Estimated by a model fitted to DFT

aluminium nitride, potassium interstitial adjacent to a substitutional arsenic impurity at the nitrogen site (K<sub>i</sub>–As<sub>N</sub>); ML-HSE06 hybrid DFT; binding energy (positive if they attract) (Fermi level at mid-gap): 0.2 eV
C (space group Fd-3m), Ge on C's site next to a vacancy of C; ML-estimated HSE06 hybrid DFT; binding energy (positive if they attract) (Ge_C(0) + v_C(+1) → Ge_C–v_C(+1)): 5.86 eV
monoclinic hafnium dioxide, substitutional niobium impurity at the hafnium site adjacent to a substitutional fluorine impurity at the oxygen site (NbHf–FO); ML-predicted HSE06 hybrid DFT; binding energy (positive if they attract) (between neutral defects): 1.45 eV
gallium mononitride, potassium interstitial adjacent to a substitutional tungsten impurity at the gallium site (K<sub>i</sub>–W<sub>Ga</sub>); estimated HSE06 hybrid DFT; binding energy (positive if they attract) (between neutral defects): 0.51 eV
gallium monoarsenide, substitutional yttrium impurity at the gallium site adjacent to a substitutional silicon impurity at the arsenic site (YGa–SiAs); surrogate HSE06 hybrid DFT; binding energy (positive if they attract) (between neutral defects): 0.13 eV
3C-SiC (space group F-43m), As on C's site next to interstitial Li; ML-HSE06 hybrid DFT; binding energy (positive if they attract) (As_C(+1) + Li_i(+1) → As_C–Li_i(+2)): -0.27 eV
α-Al2O3 (space group R-3c), interstitial Cu next to interstitial O; ML-HSE06 hybrid DFT; binding energy (positive if they attract) (Cu_i(-1) + O_i(-2) → Cu_i–O_i(-3)): 0.17 eV
sinoite (disilicon dinitride oxide), nickel interstitial adjacent to a hydrogen interstitial (Ni<sub>i</sub>–H<sub>i</sub>); ML-HSE06 hybrid DFT; binding energy (positive if they attract) (H_i(+1) + Ni_i(+1) → H_i–Ni_i(+2)): -0.81 eV
tetragonal SrTiO3 (space group I4/mcm), Hf on Ti's site next to Mg on Ti's site; ML-HSE06 hybrid DFT; binding energy (positive if they attract) (Fermi level at mid-gap): -0.11 eV
CuAu-I ordered In<sub>0.5</sub>Ga<sub>0.5</sub>As, gallium vacancy adjacent to a substitutional tungsten impurity at the indium site (VGa–WIn), alloy in an ordered configuration; ML-predicted HSE06 hybrid DFT; binding energy (positive if they attract) (Fermi level at the valence band's top): 1.25 eV
C-type yttrium(III) oxide, nickel interstitial adjacent to a substitutional lutetium impurity at the yttrium site (Ni<sub>i</sub>–Lu<sub>Y</sub>); ML-estimated HSE06 hybrid DFT; binding energy (positive if they attract) (Lu_Y(0) + Ni_i(0) → Lu_Y–Ni_i(0)): 0.14 eV
elemental silicon, nickel interstitial adjacent to a sodium interstitial (Ni<sub>i</sub>–Na<sub>i</sub>); estimated HSE06 hybrid DFT; binding energy (positive if they attract) (Fermi level at the conduction band's bottom): 0.06 eV
alpha-SnO (space group P4/nmm), W on Sn's site next to Zr on Sn's site; surrogate HSE06 hybrid DFT; binding energy (positive if they attract) (between neutral defects): 0.08 eV
bixbyite indium sesquioxide (space group Ia-3), substitutional magnesium impurity at the indium site adjacent to a substitutional beryllium impurity at the indium site (MgIn–BeIn); ML-HSE06 hybrid DFT; binding energy (positive if they attract) (Be_In(+1) + Mg_In(-1) → Be_In–Mg_In(0)): 0.84 eV
cubic scandium(III) oxide, oxygen vacancy adjacent to a substitutional lanthanum impurity at the scandium site (VO–LaSc); surrogate HSE06 hybrid DFT; binding energy (positive if they attract) (La_Sc(0) + v_O(+2) → La_Sc–v_O(+2)): 0.34 eV
HfZrO4 (space group Pc), Lu on Hf's site next to O on Hf's site, an ordered alloy; ML-predicted HSE06 hybrid DFT; binding energy (positive if they attract) (Lu_Hf(-1) + O_Hf(+2) → Lu_Hf–O_Hf(+1)): 0.75 eV
zinc-blende GaP (space group F-43m), F on P's site next to Nb on Ga's site; estimated HSE06 hybrid DFT; binding energy (positive if they attract) (Fermi level at mid-gap): 1.01 eV
hexagonal boron nitride, substitutional niobium impurity at the boron site adjacent to a substitutional iodine impurity at the nitrogen site (NbB–IN); surrogate HSE06 hybrid DFT; binding energy (positive if they attract) (Fermi level at the conduction band's bottom): 2.89 eV
germanium, beryllium interstitial adjacent to a bismuth substitutional (Be<sub>i</sub>–Bi<sub>Ge</sub>); surrogate HSE06 hybrid DFT; binding energy (positive if they attract) (Bi_Ge(+1) + Be_i(0) → Bi_Ge–Be_i(+1)): 0.44 eV
Cu2O (space group Pn-3m), Te on O's site next to interstitial Ni; ML-estimated HSE06 hybrid DFT; binding energy (positive if they attract) (Te_O(0) + Ni_i(+1) → Te_O–Ni_i(+1)): 0.36 eV
zinc telluride, substitutional nitrogen impurity at the tellurium site adjacent to a substitutional carbon impurity at the zinc site (NTe–CZn); ML-HSE06 hybrid DFT; binding energy (positive if they attract) (Fermi level at the valence band's top): 0.92 eV
α-quartz silicon(IV) oxide, lithium interstitial adjacent to a substitutional carbon impurity at the silicon site (Li<sub>i</sub>–C<sub>Si</sub>); estimated HSE06 hybrid DFT; binding energy (positive if they attract) (C_Si(0) + Li_i(-1) + e⁻ → C_Si–Li_i(-2)): 2.4 eV
zinc-blende SiGe (space group F-43m), K on Si's site next to vanadium (V, which isn't a vacancy) on Si's site, an ordered alloy; surrogate HSE06 hybrid DFT; binding energy (positive if they attract) (K_Si(-1) + vanadium_Si(-1) → K_Si–vanadium_Si(-2)): 0.36 eV
ceria (CeO2) (space group Fm-3m), interstitial Cr next to interstitial F; ML-estimated HSE06 hybrid DFT; binding energy (positive if they attract) (Cr_i(+2) + F_i(-1) → Cr_i–F_i(+1)): 0.7 eV